Estimates for ideal, clean interfaces

Calculations on a Co2B (211)/Ni2Si (100) stack with ML-r2SCAN+rVV10 yield a separation work of 4.55 J m-2.